Estimated by a model fitted to DFT

formula & symmetry & case & functional & remark & result \\
\hline
α-quartz SiO$_2$ & P3$_2$21, trigonal & interstitial K atom paired with a P dopant on a Si site & ML-predicted HSE06 & shallow levels aren't counted & (0/2+) CTL above the VBM 4.36 eV \\
InGaZnO4 & P2/m & Cd on Ga's site next to interstitial F, an ordered alloy & estimated HSE06 & shallow levels aren't counted & (-/0) CTL above the VBM 0.95 eV \\
C & Fd-3m & Be on C's site next to Pt on C's site & ML-estimated HSE06 & shallow levels aren't counted & (2-/-) CTL above the VBM 4.69 eV \\
monoclinic HfO$_2$ & P2$_1$/c, monoclinic & interstitial O paired with an interstitial Ni atom & ML-predicted HSE06 & shallow levels aren't counted & (+/2+) CTL above the VBM 1.81 eV \\
α-Al2O3 & R-3c & Be on Al's site next to Re on Al's site & surrogate HSE06 & shallow levels aren't counted & (0/+) CTL above the VBM 3.46 eV \\
c-Si & - & interstitial vanadium atom paired with a substitutional B dopant & ML-predicted HSE06 & shallow levels aren't counted & (0/+) CTL above the VBM 0.83 eV \\
bixbyite In2O3 & Ia-3 & Ca on In's site next to a vacancy of In & estimated HSE06 & shallow levels aren't counted & (+/2+) CTL above the VBM 0.38 eV \\
4H-SiC & - & vanadium dopant on a Si site paired with a Ga dopant on a Si site & estimated HSE06 & shallow levels aren't counted & (2-/-) CTL above the VBM 2.56 eV \\
rutile SnO$_2$ & P4$_2$/mnm, tetragonal & Mg dopant on a Sn site paired with a Mg dopant on a Sn site & estimated HSE06 & shallow levels aren't counted & (2-/-) CTL above the VBM 1.59 eV \\
wurtzite BeO & - & O-on-Be antisite paired with a N dopant on an O site & ML-predicted HSE06 & shallow levels aren't counted & (-/0) CTL above the VBM 4.27 eV \\
monoclinic Ga$_2$O$_3$ & - & interstitial vanadium atom paired with a Ti dopant on a Ga site & estimated HSE06 & shallow levels aren't counted & (0/+) CTL above the VBM 3.85 eV \\
wurtzite AlN & P63mc & interstitial Li next to interstitial vanadium (V, which isn't a vacancy) & ML-HSE06 & shallow levels aren't counted & (2+/3+) CTL above the VBM 2.12 eV \\